At the ML-r²SCAN+rVV10 level, GdAlTe2 (Pm) (300 K) shows a c-axis phonon thermal conductivity kph of 3.6 W/(m·K). According to ML-r²SCAN+rVV10, Ba4Sr5C4S7 (I4_1md) (300 K) has a c-axis phonon thermal conductivity kph of 0.89 W/(m·K). According to ML-r²SCAN, Cu3TaTe2S2 (Cmm2) (300 K) has a c-axis phonon thermal conductivity kph of 4.7 W/(m·K). At the ML-r²SCAN level, CaHf2MgO6 (Pnma) (300 K) shows a c-axis phonon thermal conductivity kph of 3.7 W/(m·K).